Estimates for ideal, clean interfaces

crystal, method, remark, result
cobalt aluminide (110) [Pm-3m] on top of indium germanate (110) [C2/m], ML-estimated r²SCAN+rVV10, this method failed a lab check: work of separation, work of separation per unit area 2 J/m²
lanthanum (111) coating on olivine-structured beryllium aluminate (101), ML-estimated r²SCAN+rVV10, this method failed a lab check: a work of adhesion's change between two substrates, interface separation energy 1.8 J/m²
C2/c ZrMo2O8(001) on F-43m YNiSb(110), ML-estimated r²SCAN+rVV10, -, work of separation per unit area 1.6 J/m²
silver (110) [Fm-3m] on top of vanadium nitride (100) [Fm-3m], ML-estimated r²SCAN+rVV10, -, work of separation per unit area 1.4 J/m²
bismuth vanadate (010) [C2/c] on top of Sr3As4 (110) [Fdd2], ML-estimated r²SCAN+rVV10, -, work of separation per unit area 0.9 J/m²
molybdenum phosphide (0001) [P-6m2] on top of Pd3S (001) [Cmcm], ML-estimated r²SCAN+rVV10, -, work of separation per unit area 3.7 J/m²
TmTl (111) [Pm-3m] on top of titanium digermanide (010) [Fddd], ML-estimated r²SCAN+rVV10, -, work of separation per unit area 2.7 J/m²
Fm-3m HoS(100) on Pnma Sb2S3(100), ML-estimated r²SCAN+rVV10, this method failed a lab check: work of separation, work of separation per unit area 1 J/m²
actinium (100) [Fm-3m] on top of Co2FeGa (100) [Fm-3m], ML-estimated r²SCAN+rVV10, -, work of separation per unit area 2.9 J/m²
Ti3AlN (111) [Pm-3m] on top of protactinium (110) [I4/mmm], ML-estimated r²SCAN+rVV10, -, work of separation per unit area 3.8 J/m²
ZrRu (110) [Pm-3m] on top of zirconium trialuminide (101) [I4/mmm], ML-estimated r²SCAN+rVV10, -, work of separation per unit area 3.4 J/m²
P63/mmc Mg(0001) on P213 RuSi(100), ML-estimated r²SCAN+rVV10, this method failed a lab check: work of separation, work of separation per unit area 2.5 J/m²
strontium (10-10) [P63/mmc] on top of antimony triiodide (0001) [R-3], ML-estimated r²SCAN+rVV10, this method failed a lab check: work of separation, work of separation per unit area 1.6 J/m²
Pm-3m PrHg(110) on Pm-3m LaMg(100), ML-estimated r²SCAN+rVV10, -, work of separation per unit area 1.6 J/m²
TaNi2 (112) [I4/mmm] on top of calcium sulfate (010) [Cmcm], ML-estimated r²SCAN+rVV10, this method failed a lab check: work of separation, work of separation per unit area 0.8 J/m²
molybdenum dioxide (100) [P21/c] on top of ruthenium diphosphide (001) [Pnnm], ML-estimated r²SCAN+rVV10, this method failed a lab check: work of separation, work of separation per unit area 2.2 J/m²
Ti3InN (110) [Pm-3m] on top of zirconium (10-11) [P63/mmc], ML-estimated r²SCAN+rVV10, -, work of separation per unit area 3.8 J/m²
PdCoO2 (0001) [R-3m] on top of molybdenum disilicide (101) [I4/mmm], ML-estimated r²SCAN+rVV10, -, work of separation per unit area 5.2 J/m²
titanium(III) oxide (0001) [R-3c] on top of lead selenide (100) [Fm-3m], ML-estimated r²SCAN+rVV10, this method failed a lab check: work of separation, work of separation per unit area 1.3 J/m²
I4/mcm Mo2B(211) on P-3m1 HfS2(0001), ML-estimated r²SCAN+rVV10, this method failed a lab check: work of separation, work of separation per unit area 1.2 J/m²
Fd-3m C(111) on R-3c NaNO3(0001), ML-estimated r²SCAN+rVV10, -, work of separation per unit area 1.7 J/m²
"palladium monotelluride (10-10) [P63/mmc] on top of cobalt(II,III) oxide (100) [Fd-3m]", ML-estimated r²SCAN+rVV10, this method failed a lab check: work of separation, work of separation per unit area 1.7 J/m²
VNi3 (101) [I4/mmm] on top of silica (101) [P41212], ML-estimated r²SCAN+rVV10, this method failed a lab check: work of separation, work of separation per unit area 2.7 J/m²
Fd-3m LaRh2(111) on I41/amd YSi2(001), ML-estimated r²SCAN+rVV10, -, work of separation per unit area 3.4 J/m²